Machine-learning estimates, not calculations

{"formula": "orthorhombic Ag2GeO3(010) grown on rhombohedral AlF3(01-12)", "xc": "ML-r2SCAN+rVV10", "work of interfacial separation [J/m^2]": 1.1}